RhPtCu₄ [Immm] by ML-r²SCAN => energy of formation 0.0 eV per atom
YScTe2S2 [P1] by ML-r2SCAN+rVV10 => shear modulus 25 GPa
La3InS6 [P21212] by ML-r2SCAN+rVV10 (remark: without LO-TO splitting) => top optical phonon 350 cm⁻¹
ErTm₃Hg₄As₄O₄ [P-1] by ML-r²SCAN => energy of formation -1.9 eV per atom
BaZnOS(010) (Cmcm) on top of TlInSe₂(110) (I4/mcm) by ML-r2SCAN+rVV10 with HSE06 band edges => valence offset (film less substrate) -1.5 eV
Na2CuP2O7 [P-421m] by ML-r2SCAN and HSE06 => static permittivity 6.2
ordered Cd₀.₅Zn₀.₅Se [P-4m2], selenium antisite on the cadmium site by ML-r2SCAN+rVV10 with HSE06 band edges (remark: further charges may be stable) => transition level above valence band (+1/0) 0.4 eV
AuSn(10-11) (P6₃/mmc)/MoSe₂(0001) (P6₃/mmc), lattice match 2 by ML-r2SCAN+rVV10 (remark: this method failed a lab check) => work of separation 0.5 J/m²
Ni₂Si(101) (Pnma)/Xe(111) (Fm-3m), lattice match 3 by ML-r2SCAN+rVV10 (remark: this method failed a lab check) => work of separation 0.2 J/m²
HgIn4Sb4Te [R3m], Si on In's site by ML-DD-RSH-CAM (remark: further charges may be stable) => transition level above valence band (+1/0) 0.3 eV
AgTaF₅ [C2/c] by ML-r2SCAN+U => hole mass 8 m_e
Lu₂ZrO₅ [Cmcm], hafnium at the lutetium position, in the growth limit that most favours this defect by ML-r2SCAN with HSE06 band edges (remark: further charges may be stable) => formation energy with Fermi level in mid gap -1.6 eV
In0.25Al0.75Sb/InAs0.875Sb0.125 on InAs0.4375Sb0.5625(001) by ML-HSE06+SOC (remark: this method failed a lab check) => hole barrier from the first layer into the second 0.0 eV
KNbO₃–SrZrO₃ heterointerface, (001) orientation, at the in-plane lattice constant of Sr₀.₅Pb₀.₅ZrO₃ by an ML model of a dielectric-dependent hybrid+SOC (remark: this method failed a lab check) => electron barrier from the first layer into the second 2.5 eV
BaIn₂MnSe₅ [I4/mcm] by ML-HSE06 => electronic permittivity 6.7
SrYGaGeO₆ [Pc] by ML-r2SCAN+rVV10 => energy of formation -2.8 eV per atom